Within ML-DFT (r2SCAN), Hf3C (Cmcm) is found to have an elastic modulus c66 of 75.6 GPa.
Within ML-HSE06 with spin–orbit coupling, a SiGe (Ge content 78.125%)/GaPSb (Sb content 50%) heterostructure on GaAs(110) is found to have a predicted bandgap of the second layer of 1.06 eV.